Machine-learning estimates for real and hypothetical materials:

We ran ML-DFT (r2SCAN) on SnCo4YNaC4 (space group Pmmm, #47) and found that its best-axis ρλ is 17 ×10⁻¹⁶ Ω m². We ran ML-DFT (r2SCAN) on intermetallic Fe6Pt2Ag (space group Immm, #71) and found that its best-axis ρλ is 11 ×10⁻¹⁶ Ω m². We ran ML-r2SCAN+rVV10 on strontium calcium bismuth nitride (Sr3CaBi2N) (space group Immm, #71) and found that its best-axis ρλ is 27 ×10⁻¹⁶ Ω m². We ran ML-DFT (r2SCAN) on intermetallic PdCu5Zn6 (space group P-3m1, #164) and found that its best-axis ρλ is 8 ×10⁻¹⁶ Ω m². When Mn2In4Ge2BiO6 (space group P2/m, #10) is calculated with ML-DFT (r2SCAN), the best-axis ρλ is 25 ×10⁻¹⁶ Ω m². When copper beryllium tin selenide (Cu2BeSnSe4) (space group I-42m, #121) is calculated with ML-r2SCAN+rVV10, the best-axis ρλ is 481 ×10⁻¹⁶ Ω m². We ran ML-DFT (r2SCAN) on Cr2Ni9Cu (space group P4/mmm) and found that its best-axis ρλ is 10 ×10⁻¹⁶ Ω m². When Sn11Sc2K3Te6Se16 (space group P2_1/m, #11) is calculated with ML-r2SCAN+rVV10, the best-axis ρλ is 51 ×10⁻¹⁶ Ω m². When Ca8SiTa2 (space group C2/m, #12) is calculated with ML-DFT (r2SCAN), the best-axis ρλ is 33 ×10⁻¹⁶ Ω m². We ran ML-DFT (r2SCAN) on La4Ga4Ge7Ir (space group Pmm2) and found that its best-axis ρλ is 19 ×10⁻¹⁶ Ω m². When intermetallic SrCaLa2Ir (space group P4/mmm, #123) is calculated with ML-DFT (r2SCAN), the best-axis ρλ is 26 ×10⁻¹⁶ Ω m². We ran ML-DFT (r2SCAN) on intermetallic CaTiNbCu2 (space group I-4m2, #119) and found that its best-axis ρλ is 14 ×10⁻¹⁶ Ω m². When intermetallic Ba2RhCu2 (space group R-3m, #166) is calculated with ML-r2SCAN+rVV10, the best-axis ρλ is 20 ×10⁻¹⁶ Ω m². We ran ML-DFT (r2SCAN) on platinum palladium phosphide (Pt6Pd5P) (space group C2/m, #12) and found that its best-axis ρλ is 9 ×10⁻¹⁶ Ω m². When Ba3Ga2Y3 (space group Cmcm) is calculated with ML-DFT (r2SCAN), the best-axis ρλ is 41 ×10⁻¹⁶ Ω m². We ran ML-DFT (r2SCAN) on SrCa6In6Si6Ni4 (space group Pm, #6) and found that its best-axis ρλ is 18 ×10⁻¹⁶ Ω m².